# Neural-network predictions for real and hypothetical materials (not first-principles results)

We ran ML-DFT-r2SCAN on the Mn (331) surface (Fm-3m, no. 225) and found that its electron work function is 4.07 eV.
We ran ML-r2SCAN+rVV10 on Cd2HgTe3 (P1, no. 1) and found that its κL (avg., isotopically pure, 300 K, r2SCAN-BTE) is 0.78 W/mK.